A fitted model's guesses for materials that may not exist (not first-principles results)

1. junction between InGaAs (In content 37.5%) and InAs (substrate: GaAs(001)): ML-HSE06+SOC predicted second layer's gap 0.362 eV
2. NbSe2GaBr (No. 2): ML-r²SCAN+rVV10 shifted to the HSE06 gap birefringence at 589 nm 0.75
3. La3BeAlSe7 (lanthanum beryllium aluminum selenide) (No. 173), zirconium substitutional on lanthanum: ML-HSE (remark: further charges may be stable) transition level below conduction band (+1/0) 0.82 eV
4. KAsO3NH3 (No. 14): ML-r²SCAN+SOC valence spin splitting 0.00 meV